Machine-learning estimates, not calculations

With ML-estimated r2SCAN+rVV10, we obtain for the fcc Th (100)/monoclinic NbAs2 (001) interface a work of separation of 3.32 J m-2.
Calculations on the fcc Pd (111)/rhombohedral NiS (10-11) interface with ML-estimated r2SCAN+rVV10 yield a work of separation of 2.53 J m-2.
With ML-estimated r2SCAN+rVV10, we obtain for RuAl (110) bonded to Mo-terminated Mo3Si (001) (remark: this method has passed no lab check, and failed one on pairs that react) a work of separation of 3.9 J m-2.
Calculations on the cubic GaN (110)/orthorhombic Sr2PdO3 (001) interface with ML-estimated r2SCAN+rVV10 yield a work of separation of 0.94 J m-2.
Calculations on the hexagonal Pd2Si (11-21)/tetragonal Ta5Si3 (110) interface with ML-estimated r2SCAN+rVV10 yield a work of separation of 3.93 J m-2.
Calculations on the tetragonal AlInP2 (112) [zincblende (110)]/cubic ScPtSb (110) interface with ML-estimated r2SCAN+rVV10 yield a work of separation of 1.35 J m-2.
Calculations on C2/m Pt3Si(110) on Fd-3m NdPt2(111) with ML-estimated r2SCAN+rVV10 yield a work of separation of 4 J m-2.
Calculations on the cubic Yb (100)/fcc Co (100) interface with ML-estimated r2SCAN+rVV10 yield a work of separation of 2.45 J m-2.
With ML-estimated r2SCAN+rVV10, we obtain for the bcc Mo (100)/orthorhombic TiGe2 (111) interface a work of separation of 4.07 J m-2.
Calculations on the cubic Nb3Ge (110)/cubic Mo3Ga (110) interface with ML-estimated r2SCAN+rVV10 yield a work of separation of 5.85 J m-2.
Calculations on the Chevrel-phase Mo3Te4 (01-12)/monoclinic ScTaO4 (110) interface with ML-estimated r2SCAN+rVV10 (remark: this method failed a lab check: work of separation) yield a work of separation of 0.55 J m-2.
Calculations on P63/mmc Cr2AlC(0001) on Fm-3m LiF(100) with ML-estimated r2SCAN+rVV10 (remark: this method failed a lab check: work of separation) yield a work of separation of 0.37 J m-2.
Calculations on the cubic CoSi2 (111)/hcp Os (10-10) interface with ML-estimated r2SCAN+rVV10 yield a work of separation of 4.37 J m-2.
With ML-estimated r2SCAN+rVV10, we obtain for Pnma Pt3Ge2(100) on I4/m Ti4O5(101) a work of separation of 3.91 J m-2.
With ML-estimated r2SCAN+rVV10, we obtain for the pyrochlore La2Zr2O7 (110)/fluorite ThO2 (111) interface a work of separation of 0.86 J m-2.
Calculations on Pm-3m YB6(111) on Fddd Ag2SeO4(001) with ML-estimated r2SCAN+rVV10 (remark: this method failed a lab check: work of separation) yield a work of separation of 1.68 J m-2.
Calculations on Sb (0001) bonded to LaOCl (001) with ML-estimated r2SCAN+rVV10 (remark: this method failed a lab check: a work of adhesion's change between two substrates) yield a work of separation of 0.28 J m-2.
Calculations on the MAX-phase Ti2GaN (0001)/tetragonal MoO2 (100) interface with ML-estimated r2SCAN+rVV10 yield a work of separation of 4.73 J m-2.
Calculations on the cubic Pd16S7 (110)/cubic HfRu (110) interface with ML-estimated r2SCAN+rVV10 yield a work of separation of 3.72 J m-2.
Calculations on Fm-3m Ni(111) on P63mc CdS(0001)A with ML-estimated r2SCAN+rVV10 (remark: this method failed a lab check: work of separation) yield a work of separation of 1.95 J m-2.
With ML-estimated r2SCAN+rVV10, we obtain for CuPd (110) bonded to Ti-terminated PbTiO3 (100) (remark: this method failed a lab check: a work of adhesion's change between two substrates) a work of separation of 1.35 J m-2.
Calculations on the C15 YNi2 (111)/cubic YZn (111) interface with ML-estimated r2SCAN+rVV10 yield a work of separation of 3.34 J m-2.
With ML-estimated r2SCAN+rVV10, we obtain for the 1:2 ordered perovskite Ba3MgNb2O9 (01-11)/hexagonal Al5C3N (0001) interface a work of separation of 1.59 J m-2.
Calculations on the tetragonal CuGaS2 (103)/monoclinic Te2O5 (001) interface with ML-estimated r2SCAN+rVV10 yield a work of separation of 1.15 J m-2.